Estimated by a model fitted to DFT

Q: What does estimated DFT-HSE06 give for the Li–O complex (Li_i–O_As) in cubic GaAs?
A: The binding energy of the complex (neutral pair from neutral constituents, positive = bound) is 1.33 eV.

Task: estimate the ML-predicted DFT-HSE06 result for the Mn–Ge complex (Mn_i–Ge_Zr) in monoclinic ZrO2.
Answer: binding energy of the complex ((Ge_Zr–Mn_i)¹⁺ from Ge_Zr⁰ + Mn_i¹⁺, positive = bound) 0.94 eV

Task: estimate the surrogate DFT-HSE06 result for the F–As complex (FO–AsO) in anatase (TiO2).
Answer: binding energy of the complex ((As_O–F_O)²⁺ from As_O¹⁺ + F_O¹⁺, positive = bound) 0.14 eV

Task: estimate the ML-DFT-r2SCAN result for vacancy-assisted diffusion of substitutional Se on S sites in zinc-blende ZnS (2+ charge state).
Answer: migration barrier 1.78 eV

Task: estimate the ML-estimated DFT-HSE06 result for P on C's site next to interstitial Be in 4H-SiC (space group P63mc).
Answer: binding energy of the complex (neutral pair from neutral constituents, positive = bound) 0.34 eV

Task: estimate the ML-estimated DFT-HSE06 result for the Li–Sb complex (Li_i–Sb_Si) in diamond cubic Si (space group Fd-3m, #227) (remark: shallow levels aren't counted).
Answer: (2+/0) charge transition level above the VBM 0.99 eV

Task: estimate the ML-estimated DFT-HSE06 result for the vacancy–As complex (VN–AsGa) in wurtzite GaN (space group P63mc, #186) (remark: shallow levels aren't counted).
Answer: (3+/2+) charge transition level above the VBM 1.34 eV

Q: What does estimated DFT-r2SCAN give for B migration by the vacancy mechanism in Nb (space group Im-3m) (bcc, on Nb's site, paired with a vacancy of Nb)?
A: The migration barrier is 1.18 eV.

Task: estimate the ML-estimated DFT-r2SCAN result for Si_i migration in β-Ga2O3 (neutral charge state).
Answer: migration barrier 0.5 eV

Q: What does estimated DFT-HSE06 give for the H–Ca complex (H_i–Ca_In) in cubic In2O3 (remark: shallow levels aren't counted)?
A: The (1+/0) charge transition level above the VBM is 0.33 eV.

Q: What does ML-DFT-HSE06 give for the N–Mo complex (NO–MoSi) in HfSiO4 (space group I41/amd, #141)?
A: The binding energy of the complex (neutral pair from neutral constituents, positive = bound) is 2.48 eV.

Task: estimate the estimated DFT-HSE06 result for the Li–Be complex (LiY–BeY) in C-type Y2O3 (remark: shallow levels aren't counted).
Answer: (0/1-) charge transition level above the VBM 1.44 eV

Q: What does ML-DFT-HSE06 give for F on Sb's site next to Si on Sb's site in zinc-blende GaSb (space group F-43m) (remark: shallow levels aren't counted)?
A: The (1+/1-) charge transition level above the VBM is 0.45 eV.

Q: What does ML-DFT-HSE06 give for the Cu–As complex (Cu_i–As_Hf) in monoclinic HfO2 (remark: shallow levels aren't counted)?
A: The (0/2-) charge transition level above the VBM is 4.48 eV.

Q: What does estimated DFT-HSE06 give for the Mn–Sc complex (Mn_i–Sc_Sn) in alpha-SnO (space group P4/nmm, #129)?
A: The binding energy of the complex (E_F = E_v + E_g/2, positive = bound) is 1.18 eV.

Q: What does ML-DFT-HSE06 give for the Y–Be complex (YAl–BeAl) in α-Al2O3 (space group R-3c, #167) (remark: shallow levels aren't counted)?
A: The (2+/1+) charge transition level above the VBM is 0.33 eV.